Surrogate-model predictions

crystal, functional, remark, result
orthorhombic Zr3AlN (001)/cubic SrCl2 (111) junction, estimated r2SCAN+rVV10, this method failed a lab check: work of separation, interface separation energy 0.54 J m-2
cubic GaAs (111)A/trigonal CaZn2As2 (0001) junction, estimated r2SCAN+rVV10, -, interface separation energy 1.02 J m-2
fcc Rh (110)/tetragonal BaMoO4 (101) junction, estimated r2SCAN+rVV10, this method failed a lab check: work of separation, interface separation energy 0.89 J m-2
trigonal Ag2F (01-11)/cubic AuZn (110) junction, estimated r2SCAN+rVV10, -, interface separation energy 1.73 J m-2
fcc Rh (111)/cubic NaCl (100) junction, estimated r2SCAN+rVV10, this method failed a lab check: work of separation, interface separation energy 0.55 J m-2
zinc-blende AlSb (110)/stannite Cu2CdGeTe4 (110) junction, estimated r2SCAN+rVV10, -, interface separation energy 0.81 J m-2
tetragonal MnIr (112)/rhombohedral Y6WO12 (10-11) junction, estimated r2SCAN+rVV10, this method failed a lab check: work of separation, interface separation energy 1.87 J m-2
cubic AlAs (100)/perovskite CaSnO3 (010) junction, estimated r2SCAN+rVV10, -, interface separation energy 2.44 J m-2
Cmcm ScGe(001) on Fm-3m Cu(100), estimated r2SCAN+rVV10, -, interface separation energy 2.49 J m-2
Pb (001)/M′-fergusonite-structured YTaO4 (−111) interface, estimated r2SCAN+rVV10, this method failed a lab check: a work of adhesion's change between two substrates, work of interfacial separation per unit area 0.37 J m-2
Bi(0001) on SnO2-ended BaSnO3(001) (cubic perovskite structure), estimated r2SCAN+rVV10, this method failed a lab check: a work of adhesion's change between two substrates, work of interfacial separation per unit area 0.7 J m-2
hexagonal Hf2S (0001)/tetragonal PdHg (111) junction, estimated r2SCAN+rVV10, -, interface separation energy 3.73 J m-2
hexagonal Mn5Ge3 (10-10)/cubic Th3P4 (110) junction, estimated r2SCAN+rVV10, this method failed a lab check: work of separation, interface separation energy 1.92 J m-2
Pm-3m YbIn(110) on F-43m YNiSb(100), estimated r2SCAN+rVV10, this method failed a lab check: work of separation, interface separation energy 1.87 J m-2
Zr(0001) on MoSi2(101) (molybdenum disilicide structure), estimated r2SCAN+rVV10, "this method has passed no lab check, and failed one on pairs that react", work of interfacial separation per unit area 4.16 J m-2
D022 NbGa3 (112)/rock-salt KI (110) junction, estimated r2SCAN+rVV10, this method failed a lab check: work of separation, interface separation energy 0.42 J m-2
monoclinic TaSb2 (001)/cubic TiCoSb (110) junction, estimated r2SCAN+rVV10, this method failed a lab check: work of separation, interface separation energy 2.75 J m-2
tetragonal Cr5B3 (001)/hexagonal Mg (0001) junction, estimated r2SCAN+rVV10, -, interface separation energy 2.85 J m-2
orthorhombic CaAg (001)/fcc Rh (111) junction, estimated r2SCAN+rVV10, -, interface separation energy 2.8 J m-2
P-3m1 Co2AlSi2(01-11) on F-43m LiZnN(110), estimated r2SCAN+rVV10, this method failed a lab check: work of separation, interface separation energy 1.98 J m-2
tetragonal NbAs (001)/hexagonal PtSb (10-11) junction, estimated r2SCAN+rVV10, -, interface separation energy 3.67 J m-2
trigonal Co2AlSi2 (11-20)/X1-La2SiO5 (010) junction, estimated r2SCAN+rVV10, this method failed a lab check: work of separation, interface separation energy 1.07 J m-2
Ga (010)/orthorhombic perovskite-structured YAlO3 (010) interface, estimated r2SCAN+rVV10, this method failed a lab check: a work of adhesion's change between two substrates, work of interfacial separation per unit area 1.84 J m-2
cubic ZrRu (100)/cubic Si (110) junction, estimated r2SCAN+rVV10, this method failed a lab check: work of separation, interface separation energy 5.03 J m-2
cubic Fe (100)/cubic Sr3SnO (110) junction, estimated r2SCAN+rVV10, -, interface separation energy 1.28 J m-2
cubic Mo3Ga (111)/hexagonal MoSe2 (0001) junction, estimated r2SCAN+rVV10, this method failed a lab check: work of separation, interface separation energy 1.34 J m-2
hexagonal NbSi2 (10-10)/cubic ZrMo2 (111) junction, estimated r2SCAN+rVV10, -, interface separation energy 4.77 J m-2
cubic CsH (110)/tetragonal ZnGeAs2 (110) junction, estimated r2SCAN+rVV10, -, interface separation energy 0.64 J m-2
cubic FeNi3 (111)/cubic ZrRh3 (111) junction, estimated r2SCAN+rVV10, -, interface separation energy 4.32 J m-2
TiN (001)/TiAl-terminated antiperovskite-structured Ti3AlN (111) interface, estimated r2SCAN+rVV10, "this method has passed no lab check, and failed one on pairs that react", work of interfacial separation per unit area 2.71 J m-2
cubic YSb (100)/fcc Pt (110) junction, estimated r2SCAN+rVV10, -, interface separation energy 2.99 J m-2
Pm-3m HoRh(110) on P63mc ZnO(10-10), estimated r2SCAN+rVV10, this method failed a lab check: work of separation, interface separation energy 2.25 J m-2